Estimated by a model fitted to DFT

Calculations on a film of hexagonal TaB₂(0001) on B2 NdCd(110) with estimated r2SCAN+rVV10 yield an interface separation energy of 3.36 J/m².

Calculations on P63/mmc NiSb(0001) on Pmn21 Cu2HgSiSe4(010) with estimated r2SCAN+rVV10 (remark: this method failed a lab check: work of separation) yield an interface separation energy of 1.81 J/m².

With estimated r2SCAN+rVV10, we obtain for a film of cubic Nb₃Al₂C(100) on tetragonal AuI(001) (remark: this method failed a lab check: work of separation) an interface separation energy of 1.19 J/m².

Calculations on a film of tetragonal MoO₂(101) on tetragonal ZnF₂(101) with estimated r2SCAN+rVV10 (remark: this method failed a lab check: work of separation) yield an interface separation energy of 2.46 J/m².

Calculations on a film of NaCl-type InTe(100) on hexagonal LaGa₂(101̄2) with estimated r2SCAN+rVV10 yield an interface separation energy of 1.56 J/m².

With estimated r2SCAN+rVV10, we obtain for a film of B2 NdCd(111) on hexagonal Hf(0001) an interface separation energy of 2.67 J/m².

Calculations on a film of β-Ta₂N(0001) on cubic BaO(100) with estimated r2SCAN+rVV10 (remark: this method failed a lab check: work of separation) yield an interface separation energy of 1.61 J/m².

Calculations on a film of cubic RuSi(110) on cubic CsPbF₃(110) with estimated r2SCAN+rVV10 yield an interface separation energy of 0.91 J/m².

With estimated r2SCAN+rVV10, we obtain for a film of tetragonal PaAs₂(001) on hexagonal WC(101̄0) an interface separation energy of 2.57 J/m².

Calculations on a film of ε-Ni₃N(112̄1) on rhombohedral Ca₂PI(101̄4) with estimated r2SCAN+rVV10 (remark: this method failed a lab check: work of separation) yield an interface separation energy of 1.54 J/m².

With estimated r2SCAN+rVV10, we obtain for Cmcm SrSn(111) on P-3m1 SnS2(0001) (remark: this method failed a lab check: work of separation) an interface separation energy of 1.03 J/m².

Calculations on a film of tetragonal Ti₅Si₄(101) on tetragonal Sn(100) with estimated r2SCAN+rVV10 yield an interface separation energy of 2.13 J/m².